Estimated by a model fitted to DFT

α-Al2O3, complex of beryllium replacing an aluminum atom and a Nb_Al substitution
functional: surrogate HSE06
remark: shallow levels aren't counted
position of the -2/-3 level above the VBM: 8.1 eV

low quartz (SiO2), Mg_Si-V_Si complex
functional: ML-HSE06
remark: shallow levels aren't counted
0/-1 charge-state transition energy above the VBM: 2.92 eV

ferroelectric orthorhombic HfO2, complex of a C_O substitution and a F_i interstitial
functional: ML-predicted HSE06
remark: shallow levels aren't counted
energy of the +4/+3 transition above the valence band top: 1.99 eV